Machine-learning estimates, not calculations

Compound, Space group, Case, Method, Result
zinc-blende GaP, -, "extra, interstitial Co atom beside a Cd_Ga substitution", ML-HSE06, pair binding energy for a Fermi level at mid-gap 0.58 eV
α-quartz SiO2, -, silicon vacancy next to a Na_i interstitial, ML-estimated HSE06, energy released by the reaction v_Si(0) + Na_i(+1) → v_Si–Na_i(+1) 0.27 eV
zinc-blende SiGe, -, "1NN complex of Ni at an interstitial site with K occupying one Ge site, an ordered alloy", ML-predicted HSE06, binding energy of the neutral pair 0.87 eV
4H-SiC, P63mc, complex of Pd at a site normally held by Si and Al at a site normally held by C at nearest-neighbour separation, ML-estimated HSE06, binding energy (positive if they attract) (Fermi level at the valence band's top) 1.5 eV
sapphire (Al2O3), -, single I atom replacing O next to a single C atom replacing Al, surrogate HSE06, binding energy of the complex formed via C_Al(+2) + I_O(+2) → C_Al–I_O(+4) 1 eV
HfZrO4, Pc, "Al on Hf's site next to S on O's site, an ordered alloy", estimated HSE06, binding energy (Fermi level at the conduction band's bottom) 0.97 eV
germanium, -, first-neighbour pair formed by P on the Ge sublattice and one O atom in place of a host Ge atom, surrogate HSE06, binding energy (positive if they attract) (between neutral defects) 1.32 eV
InGaZnO4, P2/m, "Li on Ga's site next to Mn on Ga's site, an ordered alloy", ML-HSE06, equilibrium binding energy at the conduction band's bottom 0.08 eV
diamond, -, B_C-O_i complex, estimated HSE06, binding energy in the neutral charge state 1.43 eV
diamond cubic Si, -, Ni substituting for Si as a nearest neighbour of Mn at an interstitial site, estimated HSE06, binding energy evaluated at the valence band's top 0.67 eV
monoclinic Ga2O3, -, 1NN complex of Al at a site normally held by Ga with interstitial F, ML-HSE06, binding energy (positive if they attract) (Al_Ga(0) + F_i(-1) → Al_Ga–F_i(-1)) 0.14 eV
wurtzite AlN, P63mc, complex of a single Be interstitial and Zr substituting for Al at nearest-neighbour separation, ML-HSE06, binding energy associated with Zr_Al(-1) + Be_i(0) → Zr_Al–Be_i(-1) 1.16 eV
rutile TiO2, -, lithium substituting for titanium paired with an oxygen vacancy, ML-predicted HSE06, "energy lowering upon pairing, Li_Ti(-3) + v_O(+2) → Li_Ti–v_O(-1) 0.6 eV"
wurtzite GaN, P63mc, V_Ga-N_i complex, surrogate HSE06, reaction energy gain for v_Ga(+1) + N_i(+1) → v_Ga–N_i(+2) 3.9 eV
quartz-type GeO2, -, complex of the Ni interstitial and Ge substituting for O at nearest-neighbour separation, estimated HSE06, fixed-charge binding energy (q = -1) 1.61 eV
cubic Sc2O3, -, gallium on the scandium site paired with a Ti_Sc substitution, estimated HSE06, binding energy in the neutral charge state 0.08 eV